Machine-learning estimates, not calculations

| compound | case | method | E_B (neutral) [eV] |
|---|---|---|---|
| diamond cubic Si | nearest-neighbour configuration of one Na atom in an interstitial position and one Na atom in an interstitial position | ML-predicted HSE06 | -0.03 |